Estimates, from a fitted model

Columns: ML-estimated C_11 [GPa]; ML-estimated energy of formation [eV/atom]; ML-estimated Debye temperature [K]; ML-estimated thermal conductivity κ [W/(m K)]
Rb2FeF4: 79 -2.8 283 1.47
MgPb2Br6: 34.4 -1.2 123 0.421
Mn3Ag: 112 0.05 308 15.2
Ni0.4Pd0.6: 236 -0.04 330 91
Ti0.95Ta0.05: 158 -0.01 355 15.6
Ca0.012Al2Mg0.068Zn0.74Fe0.18O4: 291 -3.1 754 7.3
HfZrGaAsO8: 351 -2.8 511 4.16
CsHoF4 [I4_1/a, No. 88]: 70 -4.0 227 1.75
Sr2Te2O7: 137 -2.1 352 1.90
TlBrO3: 51 -0.34 176 1.06
F2: 6.3 -0.22 157 2.33
Co0.17Ni0.83: 275 -0.03 463 136
Cu0.87Au0.13: 181 -0.03 306 234
ScB2N3: 378 -1.4 763 20.2
Fe0.86Mn0.14: 204 0.00 443 35.7
CrAg: 163 0.17 310 44.0
ErCd20Pd2: 105 -0.16 203 28.5
BeAl2V2Cd4Se13: 55 -0.76 211 0.91
Mn1.47Sn2.53: 99 -0.07 257 8.9
NiFe0.7Al1.3O4: 318 -2.4 683 7.3
Mg2RuO4: 218 -2.2 517 6.0
K2MnSO5: 74 -2.1 336 1.56
Bi1.97Sb0.03Se3: 78 -0.28 179 1.09
Na7MnNiCl11: 39.7 -1.8 261 1.18